Predictions of a model fitted to DFT for real and hypothetical materials (not first-principles results).

According to ML-r2SCAN meta-GGA, SrAlAuPt (space group F-43m, no. 216) has a daylight through a 10 nm film of 37.2 %.
According to ML-r2SCAN+rVV10, LaMgS₂ (space group Amm2, no. 38) has a highest plasma frequency of 1.65 eV.